BeY/HfO2 interface by ML-DFT (r2SCAN) (remark: a learned potential made the glass) -> unrelaxed W_sep 3.5 J/m2
crystalline NiN/ZrO2 interface by ML-DFT (r2SCAN) (remark: a learned potential made the glass) -> unrelaxed W_sep 1.7 J/m2
crystalline Ti3Ru/ZrO2 interface, with 7 O/nm² at the interface by ML-DFT (r2SCAN) (remark: a learned potential made the glass) -> unrelaxed W_sep 4.1 J/m2
Sc3Pd/Al2O3 interface by ML-DFT (r2SCAN) (remark: a learned potential made the glass) -> unrelaxed W_sep 4.0 J/m2
RuZr/Al2O3 interface, with 4.5 O/nm² at the interface by ML-DFT (r2SCAN) (remark: a learned potential made the glass) -> unrelaxed W_sep 3.2 J/m2
CoLu/HfO2 interface by ML-DFT (r2SCAN) (remark: a learned potential made the glass) -> unrelaxed W_sep 3.4 J/m2
TiSr3 on amorphous HfO2 by ML-DFT (r2SCAN) (remark: a learned potential made the glass) -> unrelaxed W_sep 2.8 J/m2
Sr3Al/SiO2 interface by ML-DFT (r2SCAN) (remark: a learned potential made the glass) -> unrelaxed W_sep 2.9 J/m2